compound	space group	method	hole polaron mass [m_e]
V2Cu5O10	P21/c	ML-r2SCAN	5
AlTaMg5La5N11	Pc	ML-r2SCAN	2.2
Cs2Sr4Li6Nb2ReN11	C2/c	ML-r2SCAN	6
TmNaS2	R-3m	ML-r2SCAN	1.5